{"formula": "Mn2(TeO3)3", "sg": "R-3m", "case": "(0001) surface", "xc": "ML-DFT (r2SCAN)", "surface energy [J/m2]": 0.2}
{"formula": "thallium antimonide", "sg": "P63mc", "case": "paired Tl-on-Sb and Sb-on-Tl antisites, charge: 0", "xc": "ML-r2SCAN+rVV10", "formation energy of a close antisite pair [eV]": 1.1}
{"formula": "TiIn3", "sg": "I4/mmm", "xc": "ML-DFT (r2SCAN)", "room-temperature resistivity [uOhm cm]": 23}
{"formula": "La19Ga3Se3S15", "sg": "C2/m", "xc": "ML-r2SCAN+rVV10", "incompressibility [GPa]": 76}
{"formula": "CsK3Nd4Zn4Se12", "sg": "P-42m", "case": "Dy incorporated on the Zn sublattice, under the most favorable growth conditions for the defect", "xc": "ML-r2SCAN+rVV10 with HSE06 band edges", "remark": "further charges may be stable", "defect formation enthalpy with the Fermi energy at midgap [eV]": 0.9}
{"formula": "MoPt9In2", "sg": "P4/mmm", "xc": "ML-DFT (r2SCAN)", "G-modulus [GPa]": 80}
{"formula": "1L-h-BN/antimony(0001)", "xc": "ML-r2SCAN+rVV10 with HSE06 band edges", "remark": "this method failed a lab check", "φBn [eV]": 3.1}
{"formula": "iridium(III) selenide", "sg": "R3m", "case": "(11-20) surface", "xc": "ML-r2SCAN+rVV10", "ionisation energy [eV]": 5.2}